Machine-learning estimates for possibly hypothetical materials (not calculations):

When Fe₃La₂Si (R-3m, #166) is calculated with ML-r2SCAN, the Drude plasma energy ħΩ_p is 2.27 eV.

When CaMnTeO6 (P-31c) is calculated with ML-r2SCAN+U, the formation energy per atom is -2.06 eV atom⁻¹.

We ran ML-r2SCAN+rVV10 on CuAu(101) on Ca-ended CaZrO3(010) (orthorhombic perovskite structure) (remark: this method failed a lab check) and found that its work of separation is 0.98 J/m2.

We ran ML-r2SCAN on the (203) facet of AlIn₂AsTe₃ (P1, #1) and found that its surface energy is 0.43 J/m2.

We ran an ML model of a dielectric-dependent hybrid + SOC on AgTaO₃/SrHfₓTi₁₋ₓO₃ (x = 0.25) on a (001) La₀.₅Bi₀.₅ScO₃ substrate (remark: this method failed a lab check) and found that its valence band offset (first layer relative to the second layer) is 0.43 eV.

When monolayer PbI2 on ZrSiS is calculated with ML-r2SCAN+rVV10, the energy per unit area to separate the interface into unrelaxed slabs is 0.23 J/m2.

When Mg₃Ga₁₂Si₃Ni₅Ag (Cmmm, #65) is calculated with ML-r2SCAN, the formation energy per atom is -0.22 eV atom⁻¹.

We ran ML-r2SCAN+rVV10 on SnLa₂SrO₆ (R-3, #148) and found that its predicted band gap E_g is 4.59 eV.